Formula & Space group & Case & Theory & Remark & Result \\
\hline
Er(OH)2Cl & P21/m & (130) surface, from the bulk band edges & ML-HSE & 4f levels left out & ionization energy 7.58 eV \\
(111)-oriented ScCsBr$_4$ surface & Cmmm, No. 65 & - & ML-r²SCAN & - & ionization energy 6.72 eV \\
amorphous Ta$_{21.5}$Ge$_7$Zn$_{1.8}$O$_{69.7}$ & - & - & ML-r²SCAN with HSE06's shift & a learned potential made the glass; this method failed a lab check & predicted optical band gap (Tauc) 4.81 eV \\
WTe2O7 & P-4m2 & at 300 K & ML-r²SCAN & - & lattice thermal conductivity κ$_{pure}$ of isotopically pure material 1.63 W/m·K \\
ordered Ca$_2$In$_{0.5}$Ga$_{0.5}$PO$_6$ & P$\bar{1}$, No. 2 & temperature: 300 & ML-r²SCAN & - & direction-averaged phonon thermal conductivity of the isotopically pure crystal at 300 K from the Boltzmann transport equation with r2SCAN 2.68 W/m·K \\
AgCu3O2 & R-3m & Sr on Ag's site, in the growth that favours it most & ML-r²SCAN with HSE06 band edges & further charges may be stable & E$_{form}$ (E$_F$ at midgap) 1.66 eV \\
amorphous Si77W12Al11 oxide & - & - & ML-r²SCAN+rVV10 & a learned potential made the glass & Young's modulus 59 GPa \\
Ag$_2$Co$_5$Cr$_5$S$_{16}$ & P2$_1$/m, No. 11 & - & ML-r²SCAN & - & electron effective mass m* 2.36 m₀ \\
PbHfO$_3$/BiLuO$_3$ heterojunction, (001) orientation, at the in-plane lattice constant of PbZrO$_3$ & - & - & an ML model of a dielectric-dependent hybrid with spin–orbit coupling & this method failed a lab check & valence band offset E$_v$(PbHfO$_3$) − E$_v$(BiLuO$_3$) -0.19 eV \\
GaP$_{0.9375}$As$_{0.0625}$/GaAs heterojunction, (001) orientation, at the in-plane lattice constant of In$_{0.5}$Al$_{0.5}$As & - & - & ML-HSE06 with spin–orbit coupling & this method failed a lab check & valence band offset E$_v$(GaAs$_{0.0625}$P$_{0.9375}$) − E$_v$(GaAs) -0.19 eV \\
(100)-oriented NbMg$_3$O$_4$ surface & I4/mmm, No. 139 & - & ML-r²SCAN+U & - & ionization energy 2.26 eV \\
amorphous NiMgTeSe (atomic ratio Ni:Mg:Te:Se = 30:7:52:11) & - & - & ML-r²SCAN+rVV10 & a learned potential made the glass & volumetric mass density 5.72 g/cc \\
BiGdO & Imm2, No. 44 & - & ML-r²SCAN & - & E$_f$ -2.32 eV atom⁻¹ \\
Co4NiGe6 & Pbam & - & ML-r²SCAN & - & E$_f$ -0.09 eV atom⁻¹ \\
InLa$_2$Ge & P2$_1$/m, No. 11 & - & ML-r²SCAN & - & ω$_p$ 2.35 eV \\
ordered Rb$_{0.25}$Na$_{0.75}$PaO$_3$ & P2$_1$/c, No. 14 & - & ML-r²SCAN & - & compression modulus 91 GPa \\
AlP$_3$Au$_{12}$ & P$\bar{1}$, No. 2 & - & ML-r²SCAN & - & predicted E$_g$ 0.00 eV \\
Ti2MnCu5PdAu3 & I-4m2 & (100) surface & ML-r²SCAN & - & workfunction 4.60 eV \\
Pt2GeS & P4/mmm & - & ML-r²SCAN & - & ω$_p$ 4.29 eV \\
Na$_2$VO$_6$As & C2/c, No. 15 & - & ML-r²SCANh & - & low-frequency dielectric constant 7.7 \\
ordered Cs$_{0.5}$Li$_{0.5}$GaNCl$_2$ & C2/c, No. 15 & - & ML-HSE & - & predicted E$_g$ 4.58 eV \\
LuFe3Be2 & Ibam & - & ML-GGA-PBEsol & - & compression modulus 133 GPa \\
Pd$_7$La$_3$Ge$_4$ & C2/m, No. 12 & - & ML-r²SCAN & - & predicted E$_g$ 0.00 eV \\
Hg$_3$MnLi$_6$Te$_2$S$_5$ & P1, No. 1 & - & ML-r²SCAN+rVV10, quasi-harmonic to first order & - & r²SCAN orientation-averaged coefficient of linear thermal expansion at 300 K 12.6 ×10⁻⁶ K⁻¹ \\
1T-TaSe$_2$ contact to monolayer WSi$_2$N$_4$ & - & - & ML-r²SCAN+rVV10 & - & W$_{ad}$ (unrelaxed) 0.31 J/m^2 \\
Br in Cu at 800 K & - & - & ML-r²SCAN & - & grain boundary segregation free energy -1.10 eV \\
cubic NbO (100) on top of TaN (10$\bar{1}$0) (P$\bar{6}$m2) & - & - & ML-r²SCAN+rVV10 & this method failed a lab check & W$_{sep}$ 4.45 J/m^2 \\
SnIn$_2$Zn & P4/mmm, No. 123 & - & ML-r²SCAN & without LO-TO splitting & ω$_{max}$(Γ) 148 1/cm \\
BeSb2 & P21/c & - & ML-r²SCAN & - & electronic part of the relative permittivity at the r²SCAN level 13.0 \\
Hf4Zr8In2CN7 & P-43m & - & ML-r²SCAN, quasi-harmonic to first order & - & r²SCAN orientation-averaged coefficient of linear thermal expansion at 300 K 6.6 ×10⁻⁶ K⁻¹ \\
amorphous Dy$_{0.9}$Hf$_{0.1}$O$_{1.55}$/monolayer WS$_2$ insulator-semiconductor interface & - & - & ML-r²SCAN with hybrid band edges & a learned potential made the glass; this method failed a lab check; 4f levels left out & conduction band offset (Dy$_{0.9}$Hf$_{0.1}$O$_{1.55}$ relative to WS$_2$) 2.97 eV \\
ordered MgSn$_{0.5}$Ge$_{0.5}$P$_2$ & I$\bar{4}$, No. 82 & Al substituting for Sn & ML-r²SCAN with HSE06 band edges & further charges may be stable & (0/-) acceptor level above the valence band 0.13 eV \\